Properties predicted by machine learning (not first-principles results)

With ML-r²SCAN, we obtain for the Cu–Ga exchange defect in Ga3Cu (space group P42/mnm) (charge: 0) an energy to exchange two nearby atoms of 0.5 eV.
With ML-r2SCAN+U, we obtain for ScFeAg2O4 (space group P-3m1) (remark: without LO-TO splitting) a highest zone-center phonon frequency of 665 cm⁻¹.
With ML-r2SCAN with HSE06 band edges, we obtain for Y2C/Si(110) (remark: this method failed a lab check) an electron barrier of 0.4 eV.
Calculations on C8H4F6N4Zn (space group P64) with ML-r2SCAN+rVV10 (remark: without LO-TO splitting) yield a highest zone-center phonon frequency of 3073 cm⁻¹.
Calculations on a Tm_Zn center in Ga2ZnSiAs4 (space group I-42m) with ML-HSE (remark: further charges may be stable; 4f levels left out) yield a transition level above valence band (+1/0) of 1.6 eV.
Calculations on glassy Si22.5Y11Mg7.4O39.6N19.5 with ML-r²SCAN (remark: a learned potential made the glass) yield a predicted gap with tail states of 3.5 eV.
With ML-r²SCAN, we obtain for Cu5Pd4Ni4 (space group I4/m) a formation energy of 0.0 eV per atom.
With ML-GW (G0W0 from HSE06), we obtain for SrAgScS3 (space group P21/c) a predicted band gap of 2.5 eV.